# Properties predicted by machine learning for known or invented materials

an ML model of a dielectric-dependent hybrid + spin-orbit coupling gives the BaₓSr₁₋ₓHfO₃ (x = 0.5)/KTaO₃ interface on PbSnO₃(001) (remark: this method failed a lab check) a valence band step from the second layer to the first layer of -0.40 eV.
ML-DFT-r2SCAN predicts that the (10-12) surface of CGe₂Pu₂ (space group P-3m1) has a WF of 3.45 eV.
ML-DFT-r2SCAN predicts that Hf5CrMo4 (space group Pmma) has an estimated energy gap of 0.00 eV.
ML-DFT-HSE06 predicts that BaLu₄S₈Sr (space group Cmcm) has an estimated energy gap of 2.24 eV.
ML-r2SCAN+rVV10 predicts that Hg₆Se₄Te₉Zn₂ (space group I-42m) (300 K) has a lattice thermal conductivity κ_l in the absence of isotopic disorder of 0.45 W/(m K).
ML-DFT-HSE06 gives non-crystalline silicon calcium yttrium oxynitride (Ca/(Si+Ca+Y) = 0.31, Y/(Si+Ca+Y) = 0.22, N/(N+O) = 0.27) (remark: a learned potential made the glass) an estimated E_g including tail states of 4.25 eV.
ML-r2SCAN+rVV10 with HSE06 band edges predicts that a SrTiO₃(100)/CuGaSe₂(110) junction has a valence band step from the substrate to the film of -2.17 eV.
ML-r2SCAN+rVV10 predicts that InIrO₆Sr₂ (space group P2₁/c) has a static relative permittivity of 19.7.
ML-r2SCANh predicts that Vac_Se⁰ in Mo₅Na₅Se₈Ta (space group P1) (Se-rich regime) has a ΔE_f of 3.73 eV.
ML-r2SCAN with hybrid band edges predicts that Pu₀.₆Al₀.₄O₁.₈ on top of GaN (remark: a learned potential made the glass; this method failed a lab check) has a conduction-edge offset (barrier for electrons) of 1.42 eV.
ML-HSE06, on the structure from r2SCAN+U gives Ag₂MoO₅ (space group C2/c) a high-frequency dielectric constant (HSE06) of 7.91.
an ML model of a dielectric-dependent hybrid + spin-orbit coupling predicts that the β-Al₀.₂₅In₀.₂₅Ga₁.₅O₃/β-(AlₓIn₁₋ₓ)₂O₃ (x = 0.75) interface on β-AlIn₀.₅Ga₀.₅O₃(010) (remark: this method failed a lab check) has a valence band step from the second layer to the first layer of 0.27 eV.
ML-HSE06 + spin-orbit coupling predicts that InAs/InAs0.75P0.25 on InP(001) (remark: this method failed a lab check) has a valence band step from the second layer to the first layer of 0.13 eV.
ML-r2SCAN+rVV10 gives RuO₂(100) with a SrV₂O₆(100) overlayer (remark: this method failed a lab check) a work of separation per unit area of 0.55 J/m^2.
ML-DFT-r2SCAN gives Cu₂RbTaTe₄ (space group Ama2) a modulus of rigidity of 9.1 GPa.
ML-r2SCAN+D4 gives BiAsSeS2 (space group Pnma) an estimated energy gap of 1.02 eV.
ML-r2SCAN+rVV10 with HSE06 band edges gives the LaPO₄(010)/CuZn(110) interface an n-type Schottky barrier of 3.58 eV.
ML-DFT-r2SCAN gives the (100) surface of PdPt (space group Pm-3m) a surface energy σ of 1.94 J/m^2.
ML-r2SCAN with HSE06 band edges predicts that Ge(110) covered by TiNiGa (remark: this method failed a lab check) has an n-type Schottky barrier of 0.44 eV.
ML-DFT-r2SCAN gives the (20-21) surface of Al3S4N31 (space group P6/mmm) a valence band maximum below the vacuum level of 6.22 eV.
ML-r2SCAN+rVV10 predicts that Hg₆MoRu₇Si₇ (space group R3) has an estimated energy gap of 0.00 eV.
ML-r2SCAN+rVV10 gives F₄Sn (space group I4/mmm) a hole effective mass of 4.2 mₑ.
ML-DFT-r2SCAN predicts that Co₄Cu₃La₂Ni₇Sc (space group R3) has a bulk modulus K of 134 GPa.
ML-r2SCAN+rVV10 with HSE06 band edges predicts that Ag(111) on Y2O3(110) (bixbyite structure) has an n-type Schottky barrier of 2.78 eV.